Learned estimates of DFT results.

| Formula | Space group | System | Theory | Remark | Result |
|---|---|---|---|---|---|
| orthorhombic Ru₂Ni₄NpHf₈ | Pnma | - | ML-DFT (r2SCAN) | - | ΔEf -0.4 eV per atom |
| orthorhombic LiYSe₂ | P2₁2₁2₁ | - | ML-hybrid DFT (HSE06) | - | optical dielectric constant 5.8 |
| triclinic Sn₄Pt₃Se₄ | P1 | - | ML-DFT (r2SCAN) | - | ΔEf -0.6 eV per atom |
| huntite-type TbGa₃B₄O₁₂ | - | - | ML-r²SCAN+U | without LO-TO splitting | highest optical phonon frequency at Γ 1330 1/cm |
| LaCu(PbO4)2 | P-1 | - | ML-DFT (r2SCAN) | - | ΔEf -1.3 eV per atom |
| C11H7AuIN | P-1 | - | ML-r²SCAN+rVV10 | - | shear modulus μ 4.7 GPa |
| orthorhombic Gd₃LiNa₂Ge₃O₁₂ | Pmmn | - | ML-r²SCAN+rVV10 | - | effective mass of holes 5 m₀ |
| chalcopyrite CaGeN₂(001) covered by cubic CdS(110) | - | - | ML-r²SCAN+rVV10 with HSE06 band edges | - | VBO (CdS − CaGeN₂) -0.2 eV |
| orthorhombic Co₂MnSb₃I₃O₆ | Cmmm | - | ML-hybrid DFT (HSE06) | - | estimated band-gap energy 2.5 eV |
| Hf5Au4 | I4/mmm | neutral Hf vacancy, Hf-rich | ML-DFT (r2SCAN) | - | defect formation energy 2.1 eV |
| Y8SiBi5 | R3m | - | ML-r²SCAN+rVV10 | - | plasma energy ħω_p 1.5 eV |
| monoclinic Fe₃NiO₉ | Cc | - | ML-r²SCAN+U and HSE06 | - | optical dielectric constant 9 |
| Mg3HgO4 | Pmn21 | (010) surface | ML-DFT (r2SCAN) | - | ionization energy 6.0 eV |
| orthorhombic ordered Mg₀.₂₅Zn₀.₇₅O | Pmn2₁ | Hf incorporated on the Zn sublattice, growth conditions giving the lowest defect formation energy | ML-r²SCAN with HSE06 band edges | further charges may be stable | formation energy ΔEf with the Fermi level at the center of the bandgap -0.6 eV |
| Y₅Si₃ contact on ZnO(0001) | - | - | ML-r²SCAN with HSE06 band edges | this method failed a lab check | φBn -0.4 eV |
| As₄S₂₆Sb₃₂Te₃₈ glass | - | - | ML-hybrid DFT (HSE06) | a learned potential made the glass | estimated band gap excluding tail states 1.5 eV |
| trigonal NiBr₂O₆ | P3 | (022̄1) face, from the bulk band edges | ML-hybrid DFT (HSE06) | - | ionization energy 8.4 eV |
| orthorhombic CoYB₄ | Pbam | one boron and one cobalt atom with their lattice sites swapped, charge: 0 | ML-DFT (r2SCAN) | - | total energy change on exchanging the positions of two nearby atoms 3.7 eV |
| rhombohedral ordered Sr₁.₇₅Ca₀.₂₅YSbO₆ | R3 | - | ML-r²SCAN+U | without LO-TO splitting | highest optical phonon frequency at Γ 771 1/cm |
| amorphous Si78Zn22 oxide | - | - | ML-r²SCAN+rVV10 | a learned potential made the glass | mass density 2.7 g/cc |
| tetragonal AlHg₂CuS₄ | I4̄ | S vacancy hopping, ion charge: -2, path: the easiest | ML-HSE06 on a learned potential's paths | - | migration barrier 0.8 eV |
| orthorhombic UCuNa₂Se₄ | Fddd | - | ML-HSEsol | - | optical dielectric constant 6.2 |
| NaSbO3/Sr0.5Pb0.5Zr0.25Ti0.75O3 on AgNbO3(001) | - | - | an ML model of a dielectric-dependent hybrid + SOC | this method failed a lab check | VBO (NaSbO₃ − Sr₀.₅Pb₀.₅Zr₀.₂₅Ti₀.₇₅O₃) -1.8 eV |
| triclinic ordered Ba₁.₅Sr₀.₅PbS₆ | P1̄ | Cl incorporated on the S sublattice | ML-r²SCAN+rVV10 with HSE06 band edges | further charges may be stable | (+/0) CTL above the VBM 0.7 eV |